{"formula": "rhombohedral NiBr₂(0001)/cubic InAs(110), fit 2", "xc": "ML-r²SCAN+rVV10 with HSE06 band edges", "valence offset (film less substrate) [eV]": -2.04}
{"formula": "mullite-type Bi₂Al₄O₉(100)/hexagonal WSe₂(0001), fit 2", "xc": "ML-r²SCAN+rVV10 with HSE06 band edges", "valence offset (film less substrate) [eV]": -0.56}
{"formula": "Fm-3m Ar(100) on Pnnm OsSb2(010)", "xc": "ML-r²SCAN+rVV10 with HSE06 band edges", "valence offset (film less substrate) [eV]": -5.60}
{"formula": "B1 MgO(100)/rhombohedral RbYS₂(101̄4)", "xc": "ML-r²SCAN+rVV10 with HSE06 band edges", "valence offset (film less substrate) [eV]": -1.21}